Estimates, from a fitted model

# ML-estimated melting point [K]; ML-estimated enthalpy of formation [eV/atom]; ML-estimated highest optical phonon frequency [cm⁻¹]
Mg2TiNiSeO7 = 1524 -2.32 846
SnCl4 = 290 -1.07 402
Nb0.69Ta0.31FeB = 2229 -0.56 628
IrFe2 = 1849 -0.09 259
YSc3In3AsO13 = 1926 -2.84 808
Ag5Te2H = 898 -0.03 710
cubic LaPd2 (Fd-3m, No. 227) = 1630 -0.85 200
Rb3LuCl6 = 1094 -2.44 270
Mn3P2 (C2/m) = 1389 -0.56 414
Ga1.977P0.0134As0.0006O3 = 1995 -2.26 794
cubic Cs3YbBr6 (Fm-3m, No. 225) = 1003 -2.14 174
Y2Se3 = 1883 -2.14 224
NdNb2 = 1601 0.02 214
Br6Li3Nd = 796 -1.98 244
CsAuO2 = 1049 -0.90 665
TlFeF3 = 1093 -2.23 393